Estimated by a model fitted to DFT

{"formula": "Mo(110) on CuPN2(100)", "xc": "estimated r2SCAN+rVV10", "remark": "this method failed a lab check: work of separation", "interfacial work of separation [J m-2]": 3.46}
{"formula": "Mo3Si(110) on CuAlTe2(110)", "xc": "estimated r2SCAN+rVV10", "remark": "this method failed a lab check: work of separation", "interfacial work of separation [J m-2]": 2.4}
{"formula": "Mo2GaC(10-10) on hexagonal Si3N4(11-20)", "xc": "estimated r2SCAN+rVV10", "remark": "this method failed a lab check: work of separation", "interfacial work of separation [J m-2]": 3.33}
{"formula": "CuTe(001) on CaMg2Sb2(0001)", "xc": "estimated r2SCAN+rVV10", "remark": "this method failed a lab check: work of separation", "interfacial work of separation [J m-2]": 0.45}
{"formula": "ErSb(100) on Cr2AlC(10-10)", "xc": "estimated r2SCAN+rVV10", "interfacial work of separation [J m-2]": 1.34}
{"formula": "P63/mmc V2AlC(10-10) on Fm-3m SrSe(100)", "xc": "estimated r2SCAN+rVV10", "remark": "this method failed a lab check: work of separation", "interfacial work of separation [J m-2]": 0.39}
{"formula": "ZrS(001) on GaP(100)", "xc": "estimated r2SCAN+rVV10", "remark": "this method failed a lab check: work of separation", "interfacial work of separation [J m-2]": 0.43}
{"formula": "LaRh2(110) on TbHg(110)", "xc": "estimated r2SCAN+rVV10", "interfacial work of separation [J m-2]": 3.07}
{"formula": "I4/m Nb5Te4(110) on Fm-3m TaC(100)", "xc": "estimated r2SCAN+rVV10", "interfacial work of separation [J m-2]": 0.95}
{"formula": "I4/mcm Ni2B(110) on I-42m Cu2ZnGeS4(001)", "xc": "estimated r2SCAN+rVV10", "remark": "this method failed a lab check: work of separation", "interfacial work of separation [J m-2]": 2.05}
{"formula": "CuTe(001) on Hf3Ge2(110)", "xc": "estimated r2SCAN+rVV10", "interfacial work of separation [J m-2]": 1.46}
{"formula": "NiGe(001) on SnO2(100)", "xc": "estimated r2SCAN+rVV10", "remark": "this method failed a lab check: work of separation", "interfacial work of separation [J m-2]": 1.3}
{"formula": "Sr(001)/N-terminated TaN(11−21) (ε-TaN type)", "xc": "estimated r2SCAN+rVV10", "remark": "this method has passed no lab check, and failed one on pairs that react", "interfacial work of separation [J m-2]": 2.21}
{"formula": "Ag(111) on GdNbO4(22-1)", "xc": "estimated r2SCAN+rVV10", "remark": "this method failed a lab check: work of separation", "interfacial work of separation [J m-2]": 0.8}
{"formula": "C2/m Pt3Si(11-1) on Fm-3m YP(100)", "xc": "estimated r2SCAN+rVV10", "interfacial work of separation [J m-2]": 2.17}
{"formula": "Na(100) on Ta2B(001)", "xc": "estimated r2SCAN+rVV10", "interfacial work of separation [J m-2]": 1.25}
{"formula": "Pm-3m FeNi3(110) on Pbcn Rh2S3(010)", "xc": "estimated r2SCAN+rVV10", "remark": "this method failed a lab check: work of separation", "interfacial work of separation [J m-2]": 2.92}
{"formula": "Fm-3m K2SnCl6(100) on Fddd Ag2SeO4(001)", "xc": "estimated r2SCAN+rVV10", "interfacial work of separation [J m-2]": 0.42}
{"formula": "P4/nmm SrTiN2(001) on I-42m Cu2WS4(001)", "xc": "estimated r2SCAN+rVV10", "interfacial work of separation [J m-2]": 0.66}
{"formula": "BaNiF6(11-20) on InN(0001)B", "xc": "estimated r2SCAN+rVV10", "interfacial work of separation [J m-2]": 1.66}
{"formula": "MoO3(100) on CuAlSe2(110)", "xc": "estimated r2SCAN+rVV10", "interfacial work of separation [J m-2]": 0.66}
{"formula": "TiAl3(001) on Nd(0001)", "xc": "estimated r2SCAN+rVV10", "interfacial work of separation [J m-2]": 2.62}
{"formula": "TiC(100) on SrPd2(100)", "xc": "estimated r2SCAN+rVV10", "interfacial work of separation [J m-2]": 2.08}
{"formula": "TaNi3(100) on Mo5Si3(110)", "xc": "estimated r2SCAN+rVV10", "interfacial work of separation [J m-2]": 4.46}
{"formula": "Nb2Se3(10-1) on Mo3Ge(110)", "xc": "estimated r2SCAN+rVV10", "interfacial work of separation [J m-2]": 2.32}
{"formula": "P6422 TaSi2(0001) on P6222 NbGe2(0001)", "xc": "estimated r2SCAN+rVV10", "interfacial work of separation [J m-2]": 4.8}
{"formula": "tetragonal PbTiO3(100) on TlInTe2(110)", "xc": "estimated r2SCAN+rVV10", "interfacial work of separation [J m-2]": 0.49}
{"formula": "TiAl3(101) on KF(100)", "xc": "estimated r2SCAN+rVV10", "remark": "this method failed a lab check: work of separation", "interfacial work of separation [J m-2]": 0.53}
{"formula": "Pd(100) on Y5Ge3(10-10)", "xc": "estimated r2SCAN+rVV10", "interfacial work of separation [J m-2]": 4.19}
{"formula": "Au(001)/TiO2-terminated cubic perovskite-type BaTiO3(001)", "xc": "estimated r2SCAN+rVV10", "remark": "this method failed a lab check: a work of adhesion's change between two substrates", "interfacial work of separation [J m-2]": 0.96}
{"formula": "Mo2N(001) on SrO(100)", "xc": "estimated r2SCAN+rVV10", "remark": "this method failed a lab check: work of separation", "interfacial work of separation [J m-2]": 0.79}
{"formula": "TiGa3(001) on BaS(100)", "xc": "estimated r2SCAN+rVV10", "remark": "this method failed a lab check: work of separation", "interfacial work of separation [J m-2]": 0.79}